Rough figures, taken from calculations and perturbed at random

formula; symmetry; case; method; remark; result
tetragonal Hf1 O4 Si1; #141; nearest-neighbor La_Hf–Si_Hf pair; approximate DFT-HSE06; -; complex binding energy (> 0 is attractive) for (La_Hf-Si_Hf)′′ formed from La_Hf′ + Si_Hf′ 0.44 eV
MgO; Fm-3m; F on O's site next to Sc on Mg's site; approximate DFT-HSE06; -; complex binding energy (> 0 is attractive) for (F_O-Sc_Mg)^• formed from F_O^• + Sc_Mg^× -0.05 eV
ordered crystalline InGaZnO4; -; diffusion of interstitial boron, 3+ charge state; approximate DFT-r2SCAN; -; migration barrier E_m in the [0 1 0] direction 1.23 eV
alpha-quartz SiO2; #154; nearest-neighbor C_O–C_O pair; approximate DFT-HSE06; C_O–C_O(-4) may not be converged; complex binding energy (> 0 is attractive) for (C_O-C_O)′′′′ formed from C_O′′ + C_O′′ -2.54 eV
bixbyite In2O3; #206; nearest-neighbor Hf_In–F_i pair; approximate DFT-HSE06; "Hf_In–F_i can rearrange into a lower defect; F_i can rearrange into a lower defect"; complex binding energy (> 0 is attractive) for (Hf_In-F_i)^× formed from Hf_In^• + F_i′ 0.91 eV
α-GaN; -; nearest-neighbor Ca_Ga–Va_Ga pair; approximate DFT-HSE06; "the host may rearrange around Ca_Ga–v_Ga(-1); Ca_Ga–v_Ga can rearrange into a lower defect"; (3-/-) level relative to the valence band maximum 1.88 eV
zinc-blende InP; F-43m; Be on In's site next to a vacancy of P; approximate DFT-HSE06; -; complex binding energy (> 0 is attractive) for (Be_In-Va_P)^•• formed from Be_In′ + Va_P^••• 1.6 eV
alpha-Al2O3; -; nearest-neighbor Cl_O–Zn_Al pair; approximate DFT-HSE06; -; (+/2+) level relative to the valence band maximum 0.41 eV
HfZrO4; Pc; La on Zr's site next to W on Hf's site, an ordered alloy; approximate DFT-HSE06; -; (2-/-) level's depth below the conduction band minimum 1.49 eV
diamond-cubic Ge; -; diffusion of interstitial phosphorus, 1+ charge state; approximate DFT-r2SCAN; -; energy barrier for three-dimensional migration 0.53 eV
wurtzite AlN; #186; nearest-neighbor Mg_Al–Zr_Al pair; approximate DFT-HSE06; -; complex binding energy (> 0 is attractive) for (Mg_Al-Zr_Al)^× formed from Mg_Al′ + Zr_Al^• 0.4 eV
bixbyite Sc2O3; -; Va_Sc-mediated In_Sc diffusion, 3- charge state; approximate DFT-r2SCAN; -; energy barrier for three-dimensional migration 2.29 eV
baddeleyite (ZrO2); -; nearest-neighbor C_O–Ti_Zr pair; approximate DFT-HSE06; -; (2+/4+) level relative to the valence band maximum 1.92 eV
cubic Y2O3; Ia-3; Hf on Y's site next to a vacancy of Y; approximate DFT-HSE06; "the host may rearrange around Hf_Y–v_Y(+2); the host may rearrange around v_Y(+1)"; complex binding energy (> 0 is attractive) for (Hf_Y-Va_Y)^•• formed from Hf_Y^• + Va_Y^• 0.32 eV
3C-SiC; -; diffusion of interstitial iron, 2+ charge state; approximate DFT-r2SCAN; "At the highest saddle the closed shell isn't the lowest electronic state; If the spin changes on the way, to 4 unpaired electrons, the barrier in r2SCAN could be as low as 2.76 eV; If the spin changes on the way, to 4 unpaired electrons, the barrier in HSE06 could be as low as 2.55 eV; If the spin changes on the way, to 2 unpaired electrons, the barrier in r2SCAN in the smaller cell could be as low as 2.86 eV"; energy barrier for three-dimensional migration 3.54 eV
Si-I; -; nearest-neighbor Ga_Si–Fe_i pair; approximate DFT-HSE06; -; complex binding energy (> 0 is attractive) for (Ga_Si-Fe_i)^• formed from Ga_Si′ + Fe_i^• + h⁺ 1.46 eV
monoclinic HfO2; P21/c; Sr on Hf's site next to Zr on Hf's site; approximate DFT-HSE06; "the host may rearrange around Sr_Hf–Zr_Hf(+1); the host may rearrange around Sr_Hf(+1)"; complex binding energy (> 0 is attractive) for (Sr_Hf-Zr_Hf)^• formed from Sr_Hf^• + Zr_Hf^× -0.31 eV
alpha-quartz GeO2; #152; nearest-neighbor N_O–Va_O pair; approximate DFT-HSE06; "N_O–v_O(+2) has rearranged away from the named sites; a lower state of N_O–v_O(+2) may be missing"; complex binding energy (> 0 is attractive) for (N_O-Va_O)^•• formed from N_O^× + Va_O^•• 0.42 eV
monoclinic Ga2O3; -; nearest-neighbor Cl_O–S_O pair; approximate DFT-HSE06; -; complex binding energy (> 0 is attractive) for (Cl_O-S_O)^••• formed from Cl_O^• + S_O^•• -0.64 eV
zinc-blende AlAs; #216; nearest-neighbor C_As–Va_As pair; approximate DFT-HSE06; -; complex binding energy (> 0 is attractive) for neutral defects 2.46 eV
fcc Ni; -; diffusion of interstitial nitrogen; approximate DFT-r2SCAN; -; energy barrier for three-dimensional migration 1.68 eV
tetragonal O4 Si1 Zr1; #141; Al_Si center; approximate DFT-HSE06; -; (0/+) level's depth below the conduction band minimum 5.97 eV
rutile SnO2; -; diffusion of interstitial palladium, 2+ charge state; approximate DFT-r2SCAN; -; migration barrier E_m in the [0 0 1] direction 0.87 eV
rutile TiO2; -; nearest-neighbor Va_Ti–H_i pair; approximate DFT-HSE06; "sensitive to the host's soft mode; the host may rearrange around v_Ti–H_i(0); the host may rearrange around v_Ti(0)"; complex binding energy (> 0 is attractive) for neutral defects 2.31 eV
zinc-blende BAs; -; nearest-neighbor Si_B–Va_B pair; approximate DFT-HSE06; -; complex binding energy (> 0 is attractive) for (Si_B-Va_B)^× formed from Si_B^• + Va_B′ 1.13 eV
wurtzite BeO; -; nearest-neighbor Li_Be–Va_Be pair; approximate DFT-HSE06; Li_Be–v_Be can rearrange into a lower defect; (3-/2-) level's depth below the conduction band minimum 6.15 eV
zinc-blende ZnTe; -; diffusion of interstitial calcium, 2+ charge state; approximate DFT-r2SCAN; -; energy barrier for three-dimensional migration 0.95 eV
beta-Si3N4; #176; nearest-neighbor C_Si–C_Si pair; approximate DFT-HSE06; -; (0/+) level relative to the valence band maximum 1.17 eV
wurtzite ZnO; -; nearest-neighbor N_O–Va_O pair; approximate DFT-HSE06; -; complex binding energy (> 0 is attractive) for E_F at midgap 1.3 eV
CuAu-I ordered In0.5Ga0.5As; #115; nearest-neighbor Te_As–Va_As pair, modeled as an ordered alloy; approximate DFT-HSE06; -; complex binding energy (> 0 is attractive) for E_F at the VBM -0.18 eV
zinc-blende GaAs; -; As_Ga center; approximate DFT-HSE06; -; (0/+) level relative to the valence band maximum -0.26 eV
cuprite Cu2O; -; diffusion of interstitial hydrogen, 1- charge state; approximate DFT-HSE06; The lowest form's or the saddle's largest moves, in the smaller cell and then in HSE06, add up to over 0.8 Å, so HSE06's value is less sure; energy barrier for three-dimensional migration 0.35 eV